At the ML-r²SCAN+rVV10 level, a TiN(001) coating on La2O3(0001) (remark: this method failed a lab check) shows a separation work of 0.93 J/m^2.